Crystal & Symmetry & Functional & Magnitude of the hydrostatic piezoelectric coefficient dh [pC/N] \\
\hline
RbAg3Bi8S12Cl4 & P63mc & ML-r²SCAN & 5.65 \\
Mo₇Ni₅O₂₆ & P2 & ML-r²SCAN+U and HSE06 & 0.62 \\
CuAsN₂ & I-42d & ML-r²SCAN & 0.00 \\
Tl3VS4 & P-43m & ML-r²SCAN+rVV10 and r²SCAN & 0.17 \\
BiNi₇InCd₇O₁₇ & P1 & ML-r²SCAN & 2.70 \\
Ba₂Si₅N₈ & Cc & ML-r²SCAN & 0.46 \\
Ba₃B₇O₁₃Cl & F-43c & ML-r²SCAN+U and HSE06 & 0.17 \\
DyRbGeSe₄ & P2₁ & ML-r²SCAN+rVV10 and r²SCAN & 1.94 \\